Estimates, from a fitted model

# ML-estimated highest phonon frequency [cm^-1]; ML-estimated polycrystalline Young's modulus [GPa]; ML-estimated Debye temperature θ_D [kelvin]
Ti₄CdP₂ = 435 190 429
W₁₄H₁₀ = 1076 300 387
Ho₅Pt₇ = 197 140 227
Sm₂Rb₀.₂Cu₀.₈O₄ = 609 160 385
PtFeF6 = 596 54 270
La₃MgFe₃O₁₀ = 684 200 477
NdGa₃B₄S₁₂ = 890 60 309
Ba2SrWO6 = 820 110 304